Estimates for ideal, clean interfaces

film of hexagonal YB₂(101̄0) on CsCl-type NdHg(100) by estimated r2SCAN+rVV10 => W_sep 3.9 J/m²
film of rhombohedral Sb(0001) on tetragonal TiAl₃(001) by estimated r2SCAN+rVV10 => W_sep 1.7 J/m²
P63/mmc Re(0001) on Im-3m Fe(110) by estimated r2SCAN+rVV10 => W_sep 5.43 J/m²
film of hexagonal Zn(101̄0) on hexagonal BaAgSb(101̄0) by estimated r2SCAN+rVV10 (remark: this method failed a lab check: work of separation) => W_sep 1 J/m²
film of L21 Co₂FeAl(110) on perovskite PrScO₃(100) by estimated r2SCAN+rVV10 (remark: this method failed a lab check: work of separation) => W_sep 1.76 J/m²
film of monoclinic V₂O₅(001) on vacancy-ordered double perovskite Cs₂ZrCl₆(111) by estimated r2SCAN+rVV10 => W_sep 0.2 J/m²
Pnnm CuSe2(101) on P42/nmc ZrO2(101) by estimated r2SCAN+rVV10 (remark: this method failed a lab check: work of separation) => W_sep 0.44 J/m²
film of tetragonal TiAl₃(001) on cubic HoTl(100) by estimated r2SCAN+rVV10 => W_sep 2.89 J/m²
film of orthorhombic V₃B₄(001) on cubic LuNiSb(110) by estimated r2SCAN+rVV10 (remark: this method failed a lab check: work of separation) => W_sep 3.04 J/m²
film of trigonal Hf₂N₂S(011̄1) on monoclinic MgMoO₄(110) by estimated r2SCAN+rVV10 => W_sep 0.86 J/m²
film of tetragonal MoO₂(100) on trigonal GaPO₄(0001) by estimated r2SCAN+rVV10 (remark: this method failed a lab check: work of separation) => W_sep 1.52 J/m²
film of rhombohedral MoB₂(011̄2) on orthorhombic Ag₃Sn(001) by estimated r2SCAN+rVV10 => W_sep 2.33 J/m²
film of L12 NbRh₃(100) on tetragonal TaO₂(110) by estimated r2SCAN+rVV10 => W_sep 2.64 J/m²
film of tetragonal Cu₂HgGeS₄(001) on cubic KZnF₃(100) by estimated r2SCAN+rVV10 => W_sep 0.54 J/m²
film of tetragonal CuMnAs(100) on L12 VRh₃(100) by estimated r2SCAN+rVV10 => W_sep 3.82 J/m²
film of rock-salt InTe(100) on c-BN(110) by estimated r2SCAN+rVV10 (remark: this method failed a lab check: work of separation) => W_sep 0.29 J/m²